Estimated by a model fitted to DFT

Calculations on Fm-3m TaC(100) on Pnma SrRuO3(010) with estimated r2SCAN+rVV10 yield a work of separation (WoS) of 2.2 J/m2.
With estimated r2SCAN+rVV10, we obtain for Fm-3m Co2MnSn(110) on Fm-3m TiN(100) a work of separation (WoS) of 2.3 J/m2.
With estimated r2SCAN+rVV10, we obtain for orthorhombic MgGeN2 (010) on top of rhombohedral InF3 (01-12) a work of separation (WoS) of 2.1 J/m2.
With estimated r2SCAN+rVV10, we obtain for tetragonal Dy2O2Te (101) on top of monoclinic PbTi3O7 (001) a work of separation (WoS) of 1.9 J/m2.